Task: estimate the ML-r²SCAN result for Ba5Bi2O2 [No. 62].
Answer: static relative permittivity 22

Task: estimate the ML-r²SCAN result for Mg6NbV8Rh5 [No. 187].
Answer: estimated bandgap 0.0 eV

Q: What does ML-r2SCAN+rVV10 give for a NbAs(001) [I4_1md]/CsPbCl3(100) [Pm-3m] stack (remark: this method failed a lab check)?
A: The work of separation per unit area is 1.7 J/m^2.

Task: estimate the ML-r²SCAN result for SrCeO3 [No. 161].
Answer: electron effective mass 47 mₑ

Q: What does ML-r²SCAN give for Mg2ZnTe3 [No. 9] (T/K = 300)?
A: The isotope-pure lattice thermal conductivity (LTC) is 11 W/mK.

Task: estimate the ML model of a dielectric-dependent hybrid + SOC result for the β-Ga0.5Al1.5O3–β-Ga2O3 heterointerface, pseudomorphic on β-Al0.5Ga1.5O3(−201) (remark: this method failed a lab check).
Answer: valence band lineup (β-Al1.5Ga0.5O3 measured from β-Ga2O3) -0.4 eV

Task: estimate the ML-HSE06 on a learned potential's paths result for Se migration by the interstitial mechanism in BeAl2Se4 [I-4] (path: the easiest).
Answer: barrier height for migration 0.4 eV

Task: estimate the ML model of the study of adsorption in HSE06 (starting from r2SCAN's structures) result for Ti4CrC3(010) [No. 57].
Answer: hybrid-DFT (HSE06) adsorption energy for *H -1.3 eV